ML-r²SCAN+rVV10 gives CoSc3Te5Y3 (P4/mmm, no. 123) a plasma energy of 2.32 eV.